Estimates, from a fitted model

For each compound: ML-estimated electrical resistivity [μΩ-cm]; ML-estimated Debye temperature [K]
Mn3Se4: 541 224
TiAu1.99Co0.01: 73 240
Sr3Ir4Pb13: 114 147
GaIn2Sn: 17.5 139
Co1.09Pt0.91 [No. 123]: 11.2 332
W6Ce: 32.4 276
CoMn7: 116 431
HoB6 [No. 221]: 31.1 613
Ba5Ni17O8: 92 275
Mo2P3: 81 566
MnCo3N: 123 407
NbGeAs [P4/nmm]: 308 423
AgBiLu: 60 177
CrRu8: 16.1 516
Ni10Co3Sc3B2: 40.7 441
Zr11HfGe2C10: 44.4 600
SnTi: 101 321
Fe3LuB2: 97 458
LaGa2Rh2N: 68 304
NiVTe5 [No. 63]: 63 173
IrNi4: 15.7 395
Ti3Yb8Sb5: 149 195
NiZr6As2: 91 347
Ni2CsS2 [No. 139]: 189 201